# Values estimated by a neural network for possibly hypothetical materials (not first-principles results)

R-3c AlF3(10-14) on R-3c GaF3(10-14); ML-r2SCAN+rVV10 (remark: this method failed a lab check); work of interfacial separation: 2.14 J/m2
Hf2Co (Fd-3m), (331) surface; ML-r²SCAN; γ_surf: 2.14 J/m2
interface of Si₀.₇₈₁₂₅Ge₀.₂₁₈₇₅ with Si₀.₃₁₂₅Ge₀.₆₈₇₅, pseudomorphic on Ge(001); ML-HSE06 + SOC (remark: this method failed a lab check); conduction band step from Si₀.₇₈₁₂₅Ge₀.₂₁₈₇₅ to Si₀.₃₁₂₅Ge₀.₆₈₇₅: 0.45 eV
Ge(100) [Fd3̄m]/NaI(110) [Fm3̄m] junction, fit 3; ML-r2SCAN+rVV10 with HSE06 band edges; valence band step from NaI to Ge: 2.53 eV
Ta₂S (Pbcm, no. 57), neutral S-site vacancy (VS), S-rich regime; ML-r²SCAN; formation energy E_f: 3.15 eV
amorphous Al₂O₃-Ta₂O₅-Sc₂O₃ (molar ratio 60:33:7); ML-HSE (remark: a learned potential made the glass); predicted E_gap (incl. tail states): 5.03 eV
RhSb on c-BN(001); ML-r2SCAN with HSE06 band edges (remark: this method failed a lab check); φ_Bn: 3.45 eV
LaSc₂ (C2/m, no. 12), (001) facet; ML-r²SCAN; work function Φ: 3.15 eV